These calculated values have been blurred a little, so none is exact.

The approximate r2SCAN (VASP, relaxed) impurity segregation energy from the bulk for the boron dopant replacing silicon at site 1 of plane 1, next to 1 Ti, 1 Ge and 3 Si atoms, at the interface between Si0.5Ge0.5 and amorphous Ti0.50(Si,Ge)0.50 (sample 1) is about -0.42 eV.
The approximate HSE06+SOC number for the impurity segregation energy from the bulk of Al substituting for Si in the film (site 20, 6 Ti and 4 Si neighbors) of the amorphous Ti0.50Si0.50/Si contact (wide sample 3) is about -1.32 eV.
Entry for Se for Si in plane 5 (site 1, with 2 Ge and 2 Si as neighbours) at a contact of amorphous Ti0.50(Si,Ge)0.50 on Si0.5Ge0.5, sample 2: approximate r2SCAN (VASP, relaxed, force limit: 0.01) impurity segregation energy from the bulk = -0.2 eV.
For In substituting for Ge in plane 1 (site 3, 4 Ge neighbors) at the a-Ti0.50Ge0.50/Ge interface, sample 4, the impurity segregation energy from the bulk at the approximate HSE06+SOC level of theory is about 0.1 eV.
We report the approximate HSE06+SOC impurity segregation energy from the bulk for S_Si at the a-Ti0.62Si0.38/Si contact (sample 2, plane 1, site 1, neighbours: 2 Ti, 5 Si) as about -1.64 eV.
The value we adopt for the approximate r2SCAN (VASP, relaxed) impurity segregation energy from the bulk of Se for Si in the film (site 1, with 6 Ti and 2 Si as neighbours) at a contact of amorphous Ti0.50Si0.50 on Si, sample 11 is about -1.69 eV.
Modelling an amorphous Ti0.33(Si,Ge)0.67 contact on Si0.5Ge0.5 (sample 4) with the Ge atom at site 4 of layer 3 (coordinated to 1 Ti, 1 Ge and 3 Si) replaced by In with approximate r2SCAN (VASP, relaxed, spin orbit: False), one finds that the impurity segregation energy from the bulk is about -0.51 eV.
With approximate r2SCAN (VASP, unrelaxed, k points: 6), the impurity segregation energy from the bulk for sample 3 of Si0.5Ge0.5 contacted by amorphous Ti0.33(Si,Ge)0.67 with the Si atom at site 1 of plane 3 (adjacent to 1 Ge and 3 Si) replaced by Ga is 0.03 eV.
What does approximate HSE06+SOC give for the impurity segregation energy from the bulk of S_Si at the a-Hf0.50Si0.50/Si contact (sample 4, plane 1, site 1, neighbours: 1 Hf, 4 Si)? -1.71 eV.
The approximate r2SCAN (VASP, relaxed) prediction for the impurity segregation energy from the bulk of Sb_Ge at the a-Ti0.50Ge0.50/Ge contact (sample 1, plane 1, site 3, neighbours: 2 Ti, 3 Ge) is -0.8 eV.
In the case of Si0.5Ge0.5 contacted by an amorphous Ti0.50(Si,Ge)0.50 film containing gallium on germanium site 11 (adjacent to 5 Ti, 2 Ge and 1 Si, sample 11), the impurity segregation energy from the bulk from approximate r2SCAN (VASP, relaxed, force limit: 0.01) is -0.19 eV.
For boron replacing silicon at site 7, surrounded by 4 Ti, 2 Ge and 2 Si, in an amorphous Ti0.33(Si,Ge)0.67 film contacting Si0.5Ge0.5 (sample 4), the impurity segregation energy from the bulk expected from approximate r2SCAN (VASP, relaxed) is about -0.62 eV.
Density functional theory with approximate r2SCAN (VASP, relaxed) puts the impurity segregation energy from the bulk for the sulfur impurity on germanium site 4 (4 adjacent Ge) in atomic plane 1 of sample 1 of an amorphous Ti0.33(Si,Ge)0.67 contact to Si0.5Ge0.5 at about -1.5 eV.
